1. TcCs2Br6 in Fm-3m: ML-r2SCAN+rVV10 valence-band density-of-states effective mass 5 m_e